Output of a DFT surrogate for real and hypothetical materials

Calculations on Zr4InSi2N9 (Amm2) with ML-r²SCAN and HSE06 yield an ε_inf of 6.9. With ML-r²SCAN, we obtain for In₂Sc₄Ge₃O₁₅ (Pbam, no. 55) an ε_inf of 4.0. Calculations on ThSrN₂ (R3̄m, no. 166) with ML-r²SCAN yield an ε_inf of 7.1. Calculations on barium disulfate (P1̄, no. 2) with ML-r²SCAN yield an ε_inf of 2.3. With ML-HSE, we obtain for MnTl₂GeTe₄ (I4̄2m, no. 121) an ε_inf of 11. With ML-r²SCAN, we obtain for ZnSiAsP (Cc) a r2SCAN-calculated ε_inf of 10. Calculations on MoSr₂O₅ (I4cm, no. 108) with ML-r²SCAN yield an ε_inf of 3.4. Calculations on Bi₄NiIn₄S₁₂ (R3, no. 146) with ML-r²SCAN yield an ε_inf of 10. Calculations on Gd₂Te₄O₁₅ (P2₁/c, no. 14) with ML-HSE06, on the structure from r²SCAN+U+rVV10 yield an ε_inf of 3.7. Calculations on cadmium(II) carbonate (R3̄c, no. 167) with ML-HSE yield an ε_inf of 3.0. With ML-HSE, we obtain for cubic barium calcium tungsten oxide an ε_inf of 4.0. With ML-HSEsol, we obtain for Tl₄AgI₅ (C222₁, no. 20) an ε_inf of 5.7. With ML-HSE, we obtain for Cs3RbMo2O8 (P-3m1) an ε_inf of 2.6. With ML-r²SCAN, we obtain for Ga₁₀ZnO₁₆ (C2/m, no. 12) an ε_inf of 3.8. With ML-r²SCAN and r²SCAN+rVV10, we obtain for PtSe2O5 (C2/c) an ε_inf of 4.5. With ML-HSE, we obtain for AuKTe (Cmcm, no. 63) an ε_inf of 5.4. With ML-r²SCAN, we obtain for PbSi₃O₈ (I4̄2m, no. 121) an ε_inf of 3.0. With ML-HSE, we obtain for TiSc₃Li₃Se₈ (R3̄m, no. 166) an ε_inf of 7.6. With ML-HSE, we obtain for Dy₂SrO₄ (Pnma, no. 62) an ε_inf of 3.7. With ML-r²SCAN, we obtain for Na₂ZnS₂O₈ (C2/c, no. 15) an ε_inf of 2.5. Calculations on Ta₂SrBaN₂O₁₂ (Pa3̄, no. 205) with ML-HSE yield an ε_inf of 3.0. Calculations on cobalt phosphosulphide (P2₁3, no. 198) with ML-HSE yield an ε_inf of 14. With ML-HSE, we obtain for Mo3Te2O15 (P3121) an ε_inf of 4.0. With ML-r²SCAN, we obtain for X1 phase yttrium monosilicate a r2SCAN-calculated ε_inf of 3.5. With ML-r²SCAN and r²SCAN+rVV10, we obtain for Al₅LiTe₈ (C2, no. 5) an ε_inf of 6.8. With ML-HSE, we obtain for Cs₃AsTe₃ (P2₁3, no. 198) an ε_inf of 4.4. With ML-HSE, we obtain for Ba5TeSe4 (I4/m) an ε_inf of 4.8. With ML-r²SCAN, we obtain for La₃O₃S (R3̄, no. 148) an ε_inf of 7.3. With ML-r²SCAN, we obtain for CrAlSe₃ (Cmc2₁, no. 36) an ε_inf of 8. Calculations on ordered MgTe₀.₈₇₅S₀.₁₂₅ (P4̄3m, no. 215) with ML-r²SCAN yield a r2SCAN-calculated ε_inf of 4.9. Calculations on Ba3ZrSi2O9 (I222) with ML-HSE yield an ε_inf of 3.2. With ML-r²SCAN, we obtain for CoIn₂MgO₅ (P4/mmm, no. 123) an ε_inf of 4.4.